These calculated values have been blurred a little, so none is exact

formula & case & method & remark & E_bind (neutral defects, positive means attraction) [eV] \\
\hline
monoclinic HfO2 & defect pair of Ca on the Hf site and an interstitial H atom (Ca_Hf–H_i) & approximate HSE06 & the host may rearrange around Ca_Hf(0) & 4.84 \\